Surrogate-model predictions

Cmcm ScGe(010) on I41/a SrMoO4(001) by ML-r²SCAN+rVV10 (remark: this method failed a lab check: work of separation) => work of separation 1.41 J/m²
Cr$_{5}$B$_{3}$ (101) grown on Ta$_{2}$GaC (0001) by ML-r²SCAN+rVV10 => work of separation 5.81 J/m²
copper germanium telluride (010) grown on SrAgP (10-10) by ML-r²SCAN+rVV10 (remark: this method failed a lab check: work of separation) => work of separation 0.6 J/m²
P63/mmc Tc(0001) on P-421c Pd4S(110) by ML-r²SCAN+rVV10 => work of separation 4.35 J/m²
lithium (110) in contact with sodium tantalate (010) by ML-r²SCAN+rVV10 (remark: this method failed a lab check: a work of adhesion's change between two substrates) => work of separation 1 J/m²
Ba$_{3}$SnO (100) grown on Y$_{2}$MoO$_{6}$ (100) by ML-r²SCAN+rVV10 (remark: this method failed a lab check: work of separation) => work of separation 1.75 J/m²
terbium oxytelluride (103) grown on InGaAs$_{2}$ (100) [zincblende (110)] by ML-r²SCAN+rVV10 => work of separation 0.64 J/m²
ZrRh$_{3}$ (110) grown on nickel subsulfide (10-11) by ML-r²SCAN+rVV10 => work of separation 2.88 J/m²